{"compound": "AuHf2S4", "space_group": "Imm2", "method": "ML-DFT-r2SCAN", "bulk modulus [GPa]": 68}